Estimated by a model fitted to DFT

Y2C3 (100) (I-43d)/Y2BiO2 (001) (I4/mmm) | ML-predicted r2SCAN+rVV10 | work of separation W_sep: 1.83 J m⁻²
CoAl(110) on InTaO4(−111) (wolframite structure) | ML-predicted r2SCAN+rVV10 (remark: this method failed a lab check: a work of adhesion's change between two substrates) | work of separation W_sep: 1.46 J m⁻²
YSi (001) (Cmcm)/NaBr (100) (Fm-3m) | ML-predicted r2SCAN+rVV10 (remark: this method failed a lab check: work of separation) | work of separation W_sep: 0.45 J m⁻²
I-42d CuGaSe2(101) on F-43m AlAs(110) | ML-predicted r2SCAN+rVV10 | work of separation W_sep: 0.69 J m⁻²
Ir(001) on KMgF3(110) (cubic perovskite structure) | ML-predicted r2SCAN+rVV10 (remark: this method failed a lab check: a work of adhesion's change between two substrates) | work of separation W_sep: 0.71 J m⁻²
YbIn (110) (Pm-3m)/NbAs (103) (I41md) | ML-predicted r2SCAN+rVV10 | work of separation W_sep: 1.87 J m⁻²
WC (10-10) (P-6m2)/ScPd3 (110) (Pm-3m) | ML-predicted r2SCAN+rVV10 | work of separation W_sep: 3.63 J m⁻²
P21212 Pd7Se4(110) on Fm-3m DyH2(111) | ML-predicted r2SCAN+rVV10 | work of separation W_sep: 2.35 J m⁻²
MoB2 (10-14) (R-3m)/CuAu3 (110) (Pm-3m) | ML-predicted r2SCAN+rVV10 | work of separation W_sep: 2.71 J m⁻²
WSi2 (001) (I4/mmm)/ZrNi3 (10-11) (P63/mmc) | ML-predicted r2SCAN+rVV10 | work of separation W_sep: 5.15 J m⁻²
Pm-3n W(100) on Ia-3 AgSbF6(100) | ML-predicted r2SCAN+rVV10 (remark: this method failed a lab check: work of separation) | work of separation W_sep: 2.4 J m⁻²
BaCu2O2 (001) (I41/amd)/Ba2ZrS4 (001) (I4/mmm) | ML-predicted r2SCAN+rVV10 | work of separation W_sep: 1.07 J m⁻²